Estimated by a model fitted to DFT

Formula & Theory & Remark & Work of separation [J/m²] \\
\hline
Fm-3m ThN(100) on P6/mmm ThNi2(10-11) & ML-predicted r²SCAN+rVV10 & - & 2.33 \\
Ti₃Al (101̄0) [P6₃/mmc] deposited on Hf (101̄1) [P6₃/mmc] & ML-predicted r²SCAN+rVV10 & - & 4 \\
GaP (110) [F4̄3m] deposited on MnF₂ (100) [P4₂/mnm] & ML-predicted r²SCAN+rVV10 & - & 0.55 \\
Pt(001) on MoN-ended MoN(11−20) (δ-MoN structure) & ML-predicted r²SCAN+rVV10 & this method has passed no lab check, and failed one on pairs that react & 4.18 \\
ZnAl₂O₄ (100) [Fd3̄m] deposited on SnSe₂ (0001) [P3̄m1] & ML-predicted r²SCAN+rVV10 & - & 0.3 \\
IrGe₄ (101̄1) [P3₁21] deposited on ThN (111) [Fm3̄m] & ML-predicted r²SCAN+rVV10 & - & 3.18 \\
HfMo₂ (110) [Fd3̄m] deposited on TaN (112̄0) [P6̄m2] & ML-predicted r²SCAN+rVV10 & - & 4.64 \\
TaB (010) [Cmcm] deposited on KCl (110) [Fm3̄m] & ML-predicted r²SCAN+rVV10 & this method failed a lab check: work of separation & 0.64 \\
LaMg₃ (110) [Fm3̄m] deposited on MgF₂ (100) [P4₂/mnm] & ML-predicted r²SCAN+rVV10 & this method failed a lab check: work of separation & 0.57 \\
Pm-3m RuAl(110) on Fm-3m Cs2SnCl6(110) & ML-predicted r²SCAN+rVV10 & this method failed a lab check: work of separation & 0.7 \\
SrTl (110) [Pm3̄m] deposited on YB₆ (111) [Pm3̄m] & ML-predicted r²SCAN+rVV10 & - & 1.16 \\
film of Mg (0001) on HfO₂ (100) (polar orthorhombic hafnia type) & ML-predicted r²SCAN+rVV10 & this method failed a lab check: a work of adhesion's change between two substrates & 0.95 \\
TaS₂ (0001) [P6₃/mmc] deposited on GaSb (111)B [F4̄3m] & ML-predicted r²SCAN+rVV10 & this method failed a lab check: work of separation & 0.64 \\
P63/mcm Nb5N6(0001) on P-31m PbSb2O6(11-20) & ML-predicted r²SCAN+rVV10 & this method failed a lab check: work of separation & 3.43 \\
P63/mmc SrCuAs(0001) on Fm-3m PbS(111) & ML-predicted r²SCAN+rVV10 & - & 2.05 \\
film of Fe (110) on TiO₂ (100) (rutile type) & ML-predicted r²SCAN+rVV10 & this method failed a lab check: a work of adhesion's change between two substrates & 1.59 \\